Machine-learning estimates, not calculations

| formula | case | functional | result |
|---|---|---|---|
| sinoite (Si2N2O) | C_O-Nb_Si pair | surrogate HSE06 | defect-pair binding energy for C_O(-1) + Nb_Si(+1) → C_O–Nb_Si(0) 1.67 eV |
| hexagonal GaN | complex of a Sc atom occupying a Ga site and interstitial K | surrogate HSE06 | binding energy (positive if they attract) (Sc_Ga(0) + K_i(+1) → Sc_Ga–K_i(+1)) 0.15 eV |